Task: estimate the ML-r2SCAN+rVV10 result for amorphous 85.1GeO2·14.9Al2O3 (remark: a learned potential made the glass).
Answer: formation energy -2.05 eV/atom

Q: What does ML-r2SCAN+rVV10 give for a-B0.58Si0.42O1.08N0.42 (remark: a learned potential made the glass)?
A: The formation energy is -2.16 eV/atom.

Q: What does ML-r2SCAN+rVV10 give for a-Ge20Sb61Se19 (remark: a learned potential made the glass)?
A: The formation energy is 0.06 eV/atom.

Q: What does ML-r2SCAN+rVV10 give for amorphous 25La2O3·40WO3·35HfO2 (remark: a learned potential made the glass)?
A: The formation energy is -3.21 eV/atom.

Task: estimate the ML-r2SCAN+rVV10 result for amorphous 75.8GeO2·13.7Bi2O3·10.6Al2O3 (remark: a learned potential made the glass).
Answer: formation energy -1.87 eV/atom

Q: What does ML-r2SCAN+rVV10 give for amorphous 80SiO2·20PbO (remark: a learned potential made the glass)?
A: The formation energy is -2.74 eV/atom.

Task: estimate the ML-r2SCAN+rVV10 result for a-P66O14H20 (density 2.176 g/cm³) (remark: a learned potential made the glass).
Answer: formation energy -0.25 eV/atom

Task: estimate the ML-r2SCAN+rVV10 result for amorphous Si11Se81S8 (remark: a learned potential made the glass).
Answer: formation energy -0.07 eV/atom

Q: What does ML-r2SCAN+rVV10 give for amorphous 73.9SiO2·13.6Al2O3·12.5CaO (remark: a learned potential made the glass)?
A: The formation energy is -3.07 eV/atom.

Q: What does ML-r2SCAN+rVV10 give for amorphous 49.6Al2O3·24.3B2O3·26.1HfO2 (remark: a learned potential made the glass)?
A: The formation energy is -3.12 eV/atom.

Task: estimate the ML-r2SCAN+rVV10 result for a-Si19As8Te66S7 (remark: a learned potential made the glass).
Answer: formation energy -0.01 eV/atom

Task: estimate the ML-r2SCAN+rVV10 result for amorphous 57Al2O3·43Lu2O3 (remark: a learned potential made the glass).
Answer: formation energy -3.47 eV/atom

Task: estimate the ML-r2SCAN+rVV10 result for amorphous 59.3Al2O3·25.9B2O3·14.8TeO2 (remark: a learned potential made the glass).
Answer: formation energy -2.82 eV/atom

Task: estimate the ML-r2SCAN+rVV10 result for a-Ga6Se94 (remark: a learned potential made the glass).
Answer: formation energy 0.01 eV/atom

Q: What does ML-r2SCAN+rVV10 give for amorphous 48.1Al2O3·34.1ZnO·17.8TiO2 (remark: a learned potential made the glass)?
A: The formation energy is -2.93 eV/atom.

Q: What does ML-r2SCAN+rVV10 give for a-Ge9Si19Se72 (remark: a learned potential made the glass)?
A: The formation energy is -0.28 eV/atom.